Approximate values from a learned model for possibly hypothetical materials (not calculations):

With an ML model of a dielectric-dependent hybrid+SOC, we obtain for LaAl0.5Y0.5O3/BaZrO3 on PbSn0.75Ti0.25O3(001) (remark: this method failed a lab check) an electron barrier from the first layer into the second of -1.9 eV. With ML-r2SCAN, we obtain for Ba3Zr/a-SiO2 (remark: a learned potential made the glass) a unrelaxed work of separation of 2.9 J/m². Calculations on the (320) surface of NaLiBr2O6 (space group Pna21) (from the bulk band edges) with ML-r2SCAN yield an ionization energy of 7.4 eV. Calculations on WSr on amorphous SiO2 with ML-r2SCAN (remark: a learned potential made the glass) yield a unrelaxed work of separation of 2.5 J/m².